Surrogate-model predictions

ML-estimated HSE06 hybrid DFT gives a defect pair of substitutional Ti on the Al site and interstitial Na in sapphire (Al₂O₃) a binding energy (isolated defects minus complex) for (Ti_Al–Naᵢ)¹⁺ formed from Ti_Al⁰ + Naᵢ¹⁺ of 0.14 eV.

ML-predicted HSE06 hybrid DFT gives a defect pair of substitutional Ti on the Hf site and interstitial Na in polar orthorhombic HfO₂ in Pca2₁ a binding energy (isolated defects minus complex) for (Ti_Hf–Naᵢ)³⁻ formed from Ti_Hf²⁻ + Naᵢ¹⁻ of 0.14 eV.